{"compound": "PS₃Sc₄", "space_group": "Cmmm", "method": "ML-r2SCAN", "shear modulus μ [GPa]": 67}
{"compound": "BaNaO₄Ta", "space_group": "C2/m", "method": "ML-r2SCAN", "shear modulus μ [GPa]": 17.7}
{"compound": "neodymium nickel antimonide NdNi₂Sb₂", "space_group": "P4/nmm", "method": "ML-r2SCAN", "shear modulus μ [GPa]": 37.8}
{"compound": "Ti4AlGaFe8Si2", "space_group": "P63", "method": "ML-r2SCAN", "shear modulus μ [GPa]": 112}
{"compound": "rubidium cadmium indium telluride RbCd₂InTe₄", "space_group": "I-42m", "method": "ML-r2SCAN+rVV10", "shear modulus μ [GPa]": 11.6}
{"compound": "Na-Hg compound NaHg₈", "space_group": "I4/mmm", "method": "ML-r2SCAN", "shear modulus μ [GPa]": 3.82}
{"compound": "Co₃LuO₁₂ScSi₃", "space_group": "Ia-3d", "method": "ML-r2SCAN+U", "shear modulus μ [GPa]": 79}
{"compound": "Ti10CrSn5Sb11", "space_group": "P4/mmm", "method": "ML-r2SCAN", "shear modulus μ [GPa]": 58}